# Machine-learning estimates for materials that may not exist (not first-principles results)

We ran ML-HSE06 + SOC on the In0.5Al0.5As–InP heterointerface (substrate: GaSb(001)) (remark: this method failed a lab check) and found that its hole barrier from the first layer into the second is 0.1 eV.

We ran ML-r²SCAN+rVV10 on the interchange of one Ti atom and one O atom in titanium dioxide (TiO2) (P63/mmc, #194) (charge: 0) and found that its energy to exchange two nearby atoms is 8.4 eV.

We ran ML-r²SCAN+rVV10 with HSE06 band edges on Cr (111) [Im-3m] on MgAl2Se4 (0001) [R-3m] (remark: this method failed a lab check) and found that its electron barrier is 0.2 eV.

We ran ML-r²SCAN+rVV10 on AgAsO2 (P21/m, #11) and found that its shear modulus is 15 GPa.

When La2PHTe (I-4m2, #119) is calculated with ML-DFT (r2SCAN), the hole mass is 0.6 m_e.

We ran ML-r²SCAN+rVV10 on C6H4BrTeO2Sr (C2/c, #15) and found that its electron effective mass is 3 electron masses.

We ran ML-r²SCAN+U on lithium cobalt chromium oxide (LiCo2CrO6) (P1, #1) and found that its hole mass is 4 m_e.

We ran ML-r²SCAN+rVV10 on the Nb2O5 (111)/CoAl (110) interface (remark: this method failed a lab check) and found that its work of separation is 1.3 J/m².

When the Ca-Ni-Sn compound Ca2NiSn3 (Cm, #8) is calculated with ML-DFT (r2SCAN), the plasma frequency is 3.1 eV.

When the Zn0.0625Cd0.9375Se–In0.0625Al0.4375Ga0.5As0.5Sb0.5 heterointerface (substrate: Zn0.125Cd0.875Se(001)) is calculated with ML-HSE06 + SOC (remark: this method failed a lab check), the hole barrier from the first layer into the second is -1.1 eV.

When HfTa3Ga2B2N (I4/m, #87) is calculated with ML-DFT (r2SCAN), the formation energy is -0.8 eV per atom.

We ran ML-DFT (r2SCAN) on a film of Si3Tc on a-SiO2 (remark: a learned potential made the glass) and found that its unrelaxed work of separation is 0.5 J/m².